A fitted model's guesses for materials that may not exist

amorphous S-Ge-Al (17 at.% Ge and 16 at.% Al, balance S) / ML-r²SCAN+D3 (remark: a learned potential made the glass) / form. energy -0.56 eV/atom
amorphous Ga14Ge11Se75 / ML-r²SCAN+D3 (remark: a learned potential made the glass) / form. energy -0.22 eV/atom
amorphous Se-As-Ga (23 at.% As and 14 at.% Ga, balance Se) / ML-r²SCAN+D3 (remark: a learned potential made the glass) / form. energy -0.20 eV/atom
amorphous Ta53Al38Mg9 oxide / ML-r2SCAN (remark: a learned potential made the glass) / form. energy -3.00 eV/atom
amorphous Se-As-Sb (20 at.% As and 19 at.% Sb, balance Se) / ML-r²SCAN+D3 (remark: a learned potential made the glass) / form. energy -0.09 eV/atom
amorphous Se-Te-As (28 at.% Te and 17 at.% As, balance Se) / ML-r²SCAN+D3 (remark: a learned potential made the glass) / form. energy 0.06 eV/atom
amorphous S-Te-As-Si (36 at.% Te, 15 at.% As and 9 at.% Si, balance S) / ML-r²SCAN+D3 (remark: a learned potential made the glass) / form. energy -0.15 eV/atom
amorphous Al19.3Si14.3La5O54N7.4 / ML-r2SCAN (remark: a learned potential made the glass) / form. energy -2.88 eV/atom
amorphous Ta0.55Si0.45O1.21N0.71 / ML-r2SCAN (remark: a learned potential made the glass) / form. energy -2.12 eV/atom
amorphous Al oxynitride with 32% N / ML-r2SCAN (remark: a learned potential made the glass) / form. energy -2.44 eV/atom
amorphous silicon lanthanum yttrium oxide (Si0.51La0.45Y0.04O1.755) / ML-r2SCAN (remark: a learned potential made the glass) / form. energy -3.36 eV/atom
amorphous Si39Y38La23 oxynitride with 5% N / ML-r2SCAN (remark: a learned potential made the glass) / form. energy -3.38 eV/atom